A fitted model's guesses (not simulated directly):

[ML-r2SCAN meta-GGA] stack with a mixed oxide of aluminum (50%) and bismuth (50%) between amorphous SiO2 and amorphous HfO2 (remark: a learned potential made the glass; this method failed a lab check; the HfO2 is largely crystalline): ΔVT = -0.355 V
[ML-r2SCAN+rVV10 with HSE06 band edges] hexagonal NbAu2(10-10)/monoclinic ZrO2(11-1), fit 2 (remark: this method failed a lab check): electron Schottky barrier = 0.96 eV
[ML-r2SCAN meta-GGA] GdHf3Si4 (space group Pmm2): E_form = -0.81 eV atom⁻¹
[ML-r2SCAN+rVV10] Ge4Se96 glass (remark: a learned potential made the glass): modulus of elasticity = 11.5 GPa